Values estimated by a neural network for real and hypothetical materials (not simulated directly)

- NaZn2AlS4 (I-42m, #121): ML-hybrid DFT (HSE06) estimated electronic band gap 3.6 eV
- Ho2MgTe4 (Fd-3m, #227): ML-DD-r2SCANH with spin-orbit coupling (remark: 4f levels left out) estimated electronic band gap 1.5 eV
- C10H8N4S (P3221): ML-hybrid DFT (HSE06) estimated electronic band gap 3.7 eV
- Sb5O3N3 (Cc): ML-hybrid DFT (HSE06) estimated electronic band gap 2.4 eV
- Cd(C4H4N2)(SCN)2 (P-1, #2): ML-DD-RSH-CAM with spin-orbit coupling estimated electronic band gap 5.2 eV
- ScSm3S6 (P21/m, #11): ML-hybrid DFT (HSE06) (remark: 4f levels left out) estimated electronic band gap 1.6 eV
- Y3Si4P6 (P21/m, #11): ML-DD-r2SCANH with spin-orbit coupling estimated electronic band gap 0.6 eV
- ordered Cs0.5Rb0.25Li0.25CuGeSe3 (P4cc, #103): ML-hybrid DFT (HSE06) estimated electronic band gap 2.2 eV
- GdY3V4O16 (C222): ML-hybrid DFT (HSE06) estimated electronic band gap 4.5 eV
- Na7LiH8S8 (P21): ML-hybrid DFT (HSE06) estimated electronic band gap 4.4 eV
- GaTiTe2 (P3m1, #156): ML-hybrid DFT (HSE06) estimated electronic band gap 0.0 eV
- ZnRhSbO6 (P312, #149): ML-hybrid DFT (HSE06) estimated electronic band gap 1.0 eV
- ordered Rb1.75Li0.25NiS2 (Immm, #71): ML-hybrid DFT (HSE06) estimated electronic band gap 2.4 eV
- C9H13Cl3N2O (P-1): ML-hybrid DFT (HSE06) estimated electronic band gap 4.1 eV
- KGaTe3 (C2/c): ML-hybrid DFT (HSE06) estimated electronic band gap 1.4 eV
- La8O (I4/mmm, #139): ML-hybrid DFT (HSE06) estimated electronic band gap 0.0 eV
- CsTlMo2Br6Cl6 (Pm, #6): ML-hybrid DFT (HSE06) estimated electronic band gap 1.2 eV
- Tl2BaZrSe4 (Cm, #8): ML-evGW0 estimated electronic band gap 1.9 eV
- Ge2Se3 (P21/c, #14): ML-hybrid DFT (HSE06) estimated electronic band gap 2.0 eV
- C11H12S2 (P-1, #2): ML-hybrid DFT (HSE06) estimated electronic band gap 3.0 eV
- Ra4CaZnSi8B4O28 (Cm, #8): ML-PBE0 estimated electronic band gap 7.1 eV
- TbSbTe3 (P2/m, #10): ML-hybrid DFT (HSE06) (remark: 4f levels left out) estimated electronic band gap 1.1 eV
- MgW2O5 (Cmcm): ML-hybrid DFT (HSE06) estimated electronic band gap 1.3 eV
- ZnGaGeN3 (C2221): ML-hybrid DFT (HSE06) estimated electronic band gap 3.0 eV